Properties predicted by machine learning for real and hypothetical materials (not simulated directly).

Compound & Symmetry & Case & Method & Remark & Result \\
\hline
triclinic C9H14N4NiS4 (100) surface & P-1 & - & ML-r²SCAN+rVV10 & - & E_surf 0.14 J m-2 \\
Na(110) (Im-3m)/BaHBr(001) (P4/nmm) junction & - & - & ML-r²SCAN+rVV10 & this method failed a lab check & W_sep 0.20 J m-2 \\
trigonal Ti6Hf3CuS18 (0001) surface & P-3m1 & - & ML-DFT-r2SCAN & - & work function Φ 5.42 eV \\
Co3SnP2 & Cmmm & (100) surface & ML-RPBE & - & DFT-RPBE adsorption energy E_ads of H -0.24 eV \\
B8Cu68Nb24 metallic glass & - & - & ML-DFT-r2SCAN & a learned potential made the glass & mass per unit volume 8.52 g/cc \\
hexagonal Ni3MgB2 & P6_222 & - & ML-DFT-r2SCAN & - & G-modulus 95 GPa \\
cubic NbAlPb2O6 & Fm-3m & Se substituting for O & an ML model of the study of a defect (r²SCAN, against HSE06's band edges) & further charges may be stable & E_form (mid-gap Fermi level, growth conditions favoring the defect) 3.80 eV \\
NiLaScZrO6 & R3 & - & ML-DFT-r2SCAN & - & static εr 26.0 \\
monolayer PbI2/ZrSiSe & - & - & ML-r²SCAN+rVV10 & - & unrelaxed interfacial cleavage energy 0.21 J m-2 \\
monoclinic Ir2Ga5O12 & C2/m & paired Ga-on-Ir and Ir-on-Ga antisites, charge: 0 & ML-DFT-r2SCAN & - & energy cost of swapping two nearby atoms 0.14 eV \\
a-Ga8Ge20Sb33Se39 & - & - & ML-r²SCAN+D3 & a learned potential made the glass & ΔE_form -0.14 eV atom⁻¹ \\
monoclinic Sn2FeMn (010) surface & P2_1 & - & ML-RPBE & - & DFT-RPBE adsorption energy E_ads of N -0.28 eV \\
Ca2Ti4O9F2 & C2/m & Ti vacancy & ML-r²SCAN with HSE06 band edges & further charges may be stable & (+/0) defect level above the top of the valence band 1.35 eV \\
orthorhombic Rb2Cs2O (101) surface & Pbam & - & ML-r²SCAN+rVV10 & - & E_surf 0.09 J m-2 \\
Ca2FeAuN & P4/mmm & (103) surface & ML-RPBE & - & ΔE_ads(CO) at the RPBE level -1.31 eV \\
monoclinic AlIn2Cu3O6 & C2/m & - & ML-DFT-r2SCAN & - & hole effective mass 2.81 m0 \\